| compound | method | remark | result |
|---|---|---|---|
| InP0.625As0.375/Ga0.625In0.375As heterostructure (substrate: AlAs0.8125Sb0.1875(001)) | ML-HSE06+SOC | this method failed a lab check | conduction band offset (In0.375Ga0.625As relative to InAs0.375P0.625) -0.1 eV |
| In0.3125Ga0.6875As0.5P0.5/GaSb0.375As0.625 heterostructure (substrate: GaAs(001)) | ML-HSE06+SOC | this method failed a lab check | conduction band offset (GaAs0.625Sb0.375 relative to In0.3125Ga0.6875As0.5P0.5) 0.1 eV |
| AlAs0.625Sb0.375/InAs0.6875P0.3125 on InP0.8125Sb0.1875(001) | ML-HSE06+SOC | this method failed a lab check | conduction band offset (InAs0.6875P0.3125 relative to AlAs0.625Sb0.375) -0.8 eV |
| In0.1875Ga0.8125Sb/InAs0.5Sb0.5 on GaSb(110) | ML-HSE06+SOC | this method failed a lab check | conduction band offset (InAs0.5Sb0.5 relative to In0.1875Ga0.8125Sb) -0.5 eV |
| GaN/Mg0.375Zn0.625O on GaN(0001) | ML-HSE06+SOC | this method failed a lab check | conduction band offset (Mg0.375Zn0.625O relative to GaN) 0.1 eV |
| Ga0.5In0.5Sb/Cd0.1875Mg0.8125S0.25Se0.75 heterostructure (substrate: InP(001)) | ML-HSE06+SOC | this method failed a lab check | conduction band offset (Cd0.1875Mg0.8125S0.25Se0.75 relative to In0.5Ga0.5Sb) 0.2 eV |
| MgS0.5625Se0.4375/GaAs0.3125Sb0.6875 on In0.375Ga0.625As(110) | ML-HSE06+SOC | this method failed a lab check | conduction band offset (GaAs0.3125Sb0.6875 relative to MgS0.5625Se0.4375) -0.3 eV |
| Hg0.5625Cd0.0625Mg0.375Te/CdTe on MgTe(001) | ML-HSE06+SOC | this method failed a lab check | conduction band offset (CdTe relative to Hg0.5625Cd0.0625Mg0.375Te) 0.4 eV |
| Ge/In0.0625Ga0.9375As0.875P0.125 heterostructure (substrate: In0.25Al0.75As(110)) | ML-HSE06+SOC | this method failed a lab check | conduction band offset (In0.0625Ga0.9375As0.875P0.125 relative to Ge) 0.0 eV |
| ZnSe/In0.9375Al0.0625As0.5P0.5 heterostructure (substrate: In0.5Al0.5As(001)) | ML-HSE06+SOC | this method failed a lab check | conduction band offset (In0.9375Al0.0625As0.5P0.5 relative to ZnSe) -0.4 eV |
| Ga0.3125In0.6875As/In0.0625Al0.8125Ga0.125As0.625Sb0.375 heterostructure (substrate: GaAs(001)) | ML-HSE06+SOC | this method failed a lab check | conduction band offset (In0.0625Al0.8125Ga0.125As0.625Sb0.375 relative to In0.6875Ga0.3125As) 0.7 eV |
| In0.375Ga0.625As0.875Sb0.125/In0.5625Ga0.4375As0.9375Sb0.0625 heterostructure (substrate: GaAs(110)) | ML-HSE06+SOC | this method failed a lab check | conduction band offset (In0.5625Ga0.4375As0.9375Sb0.0625 relative to In0.375Ga0.625As0.875Sb0.125) -0.1 eV |
| Cd0.25Zn0.75O/Al0.5625Ga0.4375N on GaN(0001) | ML-HSE06+SOC | this method failed a lab check | conduction band offset (Al0.5625Ga0.4375N relative to Cd0.25Zn0.75O) 1.6 eV |
| In0.3125Ga0.6875As/Si0.78125Ge0.21875 on Ge(110) | ML-HSE06+SOC | this method failed a lab check | conduction band offset (Si0.78125Ge0.21875 relative to In0.3125Ga0.6875As) -0.1 eV |
| Zn0.75Mg0.25Se0.25Te0.75/GaSb0.0625As0.9375 heterostructure (substrate: InP(001)) | ML-HSE06+SOC | this method failed a lab check | conduction band offset (GaAs0.9375Sb0.0625 relative to Zn0.75Mg0.25Se0.25Te0.75) -0.9 eV |
| Si0.1875Ge0.8125/CdS on Si(001) | ML-HSE06+SOC | this method failed a lab check | conduction band offset (CdS relative to Si0.1875Ge0.8125) -0.6 eV |